# Predictions of a model fitted to DFT

When hexagonal CdS(10-10) covered by ZrMo2(111) is calculated with ML-r2SCAN+rVV10 with HSE06 band edges (remark: this method failed a lab check), the electron barrier is 0.13 eV.

We ran ML-r2SCAN+rVV10 with HSE06 band edges on Pm-3m ScPt3(100) on Ia-3d Y3Al5O12(110) (remark: this method failed a lab check) and found that its electron barrier is 2.31 eV.

When SrHBr(001) covered by Cu(110) is calculated with ML-r2SCAN+rVV10 with HSE06 band edges (remark: this method failed a lab check), the electron barrier is 1.55 eV.

We ran ML-r2SCAN+rVV10 with HSE06 band edges on Bi2Te3(0001) covered by Ta(110) (remark: this method failed a lab check) and found that its electron barrier is -0.62 eV.

We ran ML-r2SCAN+rVV10 with HSE06 band edges on Mg3Sb2(10-11) covered by LaCd(100) (remark: this method failed a lab check) and found that its electron barrier is -0.16 eV.

We ran ML-r2SCAN+rVV10 with HSE06 band edges on trigonal Si3N4(10-10) covered by Ni2Ge(001) (remark: this method failed a lab check) and found that its electron barrier is 4.26 eV.

When AlSb(110) covered by MnPt(101) is calculated with ML-r2SCAN+rVV10 with HSE06 band edges (remark: this method failed a lab check), the electron barrier is 0.84 eV.

When Fm-3m TiN(100) on R-3 BaSnF6(11-20) is calculated with ML-r2SCAN+rVV10 with HSE06 band edges (remark: this method failed a lab check), the electron barrier is 0.60 eV.

We ran ML-r2SCAN+rVV10 with HSE06 band edges on AlSb(110) covered by SrTl(111) (remark: this method failed a lab check) and found that its electron barrier is 0.97 eV.

When OsSb2(010) covered by CuAl2(101) is calculated with ML-r2SCAN+rVV10 with HSE06 band edges (remark: this method failed a lab check), the electron barrier is 0.03 eV.

When cubic CuI(110) covered by CoSn2(101) is calculated with ML-r2SCAN+rVV10 with HSE06 band edges (remark: this method failed a lab check), the electron barrier is 1.79 eV.

We ran ML-r2SCAN+rVV10 with HSE06 band edges on CuGaSe2(101) covered by Sb2Te(0001) (remark: this method failed a lab check) and found that its electron barrier is 0.59 eV.

When Cu2MgSiS4(010) covered by Hf(0001) is calculated with ML-r2SCAN+rVV10 with HSE06 band edges (remark: this method failed a lab check), the electron barrier is 1.55 eV.

We ran ML-r2SCAN+rVV10 with HSE06 band edges on ZrS2(0001) covered by Cu(100) (remark: this method failed a lab check) and found that its electron barrier is 0.22 eV.

We ran ML-r2SCAN+rVV10 with HSE06 band edges on PbZrO3(100) covered by RuO2(100) (remark: this method failed a lab check) and found that its electron barrier is 2.71 eV.

We ran ML-r2SCAN+rVV10 with HSE06 band edges on P4/mmm TiAl(101) on P63/mmc InGaO3(10-12) (remark: this method failed a lab check) and found that its electron barrier is -0.36 eV.

When Fm-3m TiN(100) on Immm Sr2PdO3(001) is calculated with ML-r2SCAN+rVV10 with HSE06 band edges (remark: this method failed a lab check), the electron barrier is 0.38 eV.

When P4/mbm V3B2(100) on Cmc21 Bi2GeO5(110) is calculated with ML-r2SCAN+rVV10 with HSE06 band edges (remark: this method failed a lab check), the electron barrier is 0.50 eV.

We ran ML-r2SCAN+rVV10 with HSE06 band edges on Bi2Se3(0001) covered by PdCoO2(0001) (remark: this method failed a lab check) and found that its electron barrier is -0.69 eV.

When NdSF(001) covered by monoclinic MoO2(010) is calculated with ML-r2SCAN+rVV10 with HSE06 band edges (remark: this method failed a lab check; 4f levels left out), the electron barrier is 0.25 eV.

We ran ML-r2SCAN+rVV10 with HSE06 band edges on Ca3AsN(001) covered by Hf(10-10), lattice match 2 (remark: this method failed a lab check) and found that its electron barrier is 0.66 eV.

We ran ML-r2SCAN+rVV10 with HSE06 band edges on Fm-3m TiN(100) on F-43m InP(110) (remark: this method failed a lab check) and found that its electron barrier is 0.37 eV.

We ran ML-r2SCAN+rVV10 with HSE06 band edges on Ba2TiO4(010) covered by RuAl(110), lattice match 3 (remark: this method failed a lab check) and found that its electron barrier is 2.76 eV.

We ran ML-r2SCAN+rVV10 with HSE06 band edges on Ga7Te10(01-12) covered by Ti2AlC(0001) (remark: this method failed a lab check) and found that its electron barrier is 0.81 eV.